## orthorhombic In4Te3Se in Pmn21, Se_Te center
ML-r2SCAN+rVV10 with HSE06 band edges results
remark: further charges may be stable
charge-state transition level (+/0) referenced to the VBM: 0.01 eV

## tetragonal NiAlCrO4 in P41
ML-r2SCAN+U and HSE06 results
ε(0): 8.8

## interface between cobalt and AlGaN2(0001)
ML-DFT-r2SCAN results
interfacial energy: 2.74 J/m^2

## rhombohedral K16Ba3SrSb8(02-21) in R-3m
ML-r2SCAN+rVV10 results
ionization potential: 2.28 eV

## rhombohedral Sr3Ga2N4 in R-3m
ML-r2SCAN+rVV10 results
predicted electronic band gap: 1.28 eV

## orthorhombic La2In5 in Pmmn
ML-DFT-r2SCAN results
bulk resistivity at room temperature: 64 μΩ·cm

## rhodium(111)–hafnium disulfide monolayer interface
ML-r2SCAN+rVV10 with HSE06 band edges results
remark: this method failed a lab check
Schottky barrier to the conduction band: 0.55 eV

## β-AlxIn1−xGaO3 (x = 0.75)/β-Al1.25In0.25Ga0.5O3 interface on a (−201) β-AlIn0.5Ga0.5O3 substrate
an ML model of a dielectric-dependent hybrid + spin-orbit coupling results
remark: this method failed a lab check
valence band offset of β-Al0.75In0.25GaO3 with respect to β-Al1.25In0.25Ga0.5O3: 0.19 eV

## triclinic C27H20F2La3 in P1
ML-r2SCAN+rVV10 results
bulk modulus B_0: 26.4 GPa

## monoclinic RbUF5 in P21/c
ML-r2SCAN+U+rVV10 results
formation energy: -3.79 eV per atom

## trigonal Sr3MgV2O9 in P-3m1, Ni_Mg center, defect formation energy minimized over growth conditions
ML-r2SCAN with HSE06 band edges results
remark: further charges may be stable
defect formation energy at mid-gap: -0.37 eV

## Sr2BiCu2S5 in C2/m
ML-DFT-r2SCAN results
plasma frequency ω_p: 1.55 eV